Surrogate-model predictions

monoclinic HfO2 (P21/c), C on O's site next to Cu on Hf's site
functional: estimated DFT-HSE06
E_b for C_O′′ + Cu_Hf′′ → (C_O-Cu_Hf)′′′′ (positive = bound): 0.04 eV

zinc-blende ZnS (F-43m), Cl on S's site next to Ti on Zn's site
functional: ML-estimated DFT-HSE06
remark: shallow levels aren't counted
(+/0) CTL above the VBM: 2.8 eV

h-boron nitride (P6_3/mmc), pair made of titanium substituting for boron and a carbon interstitial
functional: ML-DFT-HSE06
E_b for Fermi level in the middle of the gap (positive = bound): 1.8 eV

wurtzite zinc oxide, pair made of an oxygen vacancy defect and a copper interstitial
functional: ML-predicted DFT-HSE06
E_b for Vac_O•• + Cu_i• → (Vac_O-Cu_i)••• (positive = bound): -0.65 eV

sphalerite zinc telluride, pair made of tantalum substituting for zinc and a hydrogen interstitial
functional: ML-DFT-HSE06
E_b for Ta_Zn• + H_i• → (Ta_Zn-H_i)•• (positive = bound): -0.13 eV

cubic Y2O3 (Ia-3), interstitial Cl next to interstitial Na
functional: estimated DFT-HSE06
E_b for Cl_i′ + Na_i• → (Cl_i-Na_i)× (positive = bound): 0.57 eV

wurtzite AlN (P63mc), Mo on Al's site next to interstitial H
functional: ML-estimated DFT-HSE06
E_b for Mo_Al× + H_i′ → (Mo_Al-H_i)′ (positive = bound): 0.8 eV

MgO (Fm-3m), Sn on Mg's site next to interstitial H
functional: surrogate DFT-HSE06
remark: shallow levels aren't counted
(3+/+) CTL below the CBM: 3.12 eV

2H-molybdenum disulfide (P6_3/mmc), pair made of bromine substituting for sulfur and magnesium substituting for molybdenum
functional: ML-DFT-HSE06
remark: shallow levels aren't counted
acceptor ionization energy (0/-): 0.21 eV

rock-salt titanium carbide, migration of the Cr_Ti–Vac_Ti pair
functional: ML-estimated DFT-r2SCAN
migration barrier: 5.27 eV

alpha-germanium, pair made of substitutional boron and substitutional chlorine
functional: ML-estimated DFT-HSE06
E_b for B_Ge′ + Cl_Ge• → (B_Ge-Cl_Ge)× (positive = bound): 0.41 eV

β-Si3N4 (P63/m), Hf on Si's site next to a vacancy of Si
functional: estimated DFT-HSE06
E_b for Hf_Si× + Vac_Si′ → (Hf_Si-Vac_Si)′ (positive = bound): 1.49 eV